None of the values below was calculated or measured; each is a machine-learned estimate of what the named method would yield. Some random noise has been added.

This section concerns an interface between CaGe$_2$ and Si(111) containing an extra S atom between lattice sites (remark: an idealized interface), whose best-site segregation energy (interface minus semiconductor interior) in surrogate r²SCAN is -3.2 eV.
The surrogate r²SCAN data give the dopant segregation energy (positive if the dopant prefers the semiconductor interior to every interface site) for an interstitial vanadium atom where a-Ta$_{0.9}$Nb$_{0.1}$O$_{2.5}$ meets Si(001) (remark: an idealized interface; a learned potential made the glass) as 0.0 eV.
System: interstitial Mo at the interface of Si(001) with an overlayer of Lu (remark: an idealized interface); functional: surrogate r²SCAN; segregation energy: -3.0 eV.
The table lists the surrogate r²SCAN best-site segregation energy for an extra Li atom between lattice sites in the interfacial region of Mo$_3$Si/SiGe(110) (remark: an idealized interface) as -0.7 eV.
The segregation energy (dopant energy at the best interface site minus that inside the semiconductor) that surrogate r²SCAN assigns to an interface between TaS$_2$ and Si(001) containing the Ag_i defect (remark: an idealized interface) is -2.4 eV.
Note that the surrogate r²SCAN segregation energy (negative when the best interface site is more stable than a site inside the semiconductor) for C occupying one Si site in the interfacial region of Au/SiGe(110) (remark: an idealized interface) is 0.1 eV.
As for W at an interstitial site at the plane of contact between Bi and Ge(111) (remark: an idealized interface), the best-site segregation energy with surrogate r²SCAN comes out at -1.3 eV.
System: a single Pt interstitial at the interface between Sc and Si(001) (remark: an idealized interface); functional: surrogate r²SCAN; segregation energy per atom (most stable interface position minus a position inside the semiconductor): -3.6 eV.
System: the Zn_Si substitutional defect placed at the VGe$_2$-on-SiGe(001) interface (remark: an idealized interface); functional: surrogate r²SCAN; segregation energy (energy change on moving the dopant from inside the semiconductor to its most stable interface site): -1.22 eV.
We report the surrogate r²SCAN interface segregation energy (lowest-energy interface site minus semiconductor bulk site) for the WSi$_2$/Ge(110) interface with substitutional Se (remark: an idealized interface) as -2.43 eV.
